None of the values below was calculated or measured; each is a machine-learned estimate of what the named method would yield. Some random noise has been added.

The estimated hybrid DFT (HSE06) number for the interstitial detachment energy (cost of moving the added interstitial far from the cluster, all species neutral) of an extra N atom between lattice sites bound to a cluster of two Te substituted next to a vacancy in Ge is 1.5 eV.
Applied to one vanadium atom in an interstitial position bound to a vacant site bordered by four B in substitutional positions in diamond-cubic Ge (Fd-3m) (remark: all defects neutral), estimated hybrid DFT (HSE06) gives the binding energy of the added interstitial as 4.33 eV.
If estimated hybrid DFT (HSE06) is used for P_{Si}-Zr_{Si} in silicon-I, the resulting E_bind (neutral pair from neutral constituents, positive means attraction) is about 1.37 eV.
If you need the overall cluster binding energy (all species neutral, positive when more stable than the fully separated parts) for a dopant-vacancy complex of composition SeAlV in diamond cubic elemental silicon, estimated hybrid DFT (HSE06) gives 3.8 eV.
With estimated hybrid DFT (HSE06), the pair binding energy (neutral pair from neutral constituents, positive = bound) for a bromine–copper defect pair (Br_Ge–Cuᵢ) in zinc-blende SiGe (atomically ordered alloy) is 2.1 eV.
With exchange and correlation described by estimated hybrid DFT (HSE06), the E$_b$ (positive means attraction) for neutral pair from neutral constituents for a F–Cu defect pair ($\mathrm{F_{i}}$–$\mathrm{Cu_{Ge}}$) in zinc blende SiGe (F$\bar{4}$3m, modeled as an ordered alloy) is 1.3 eV.
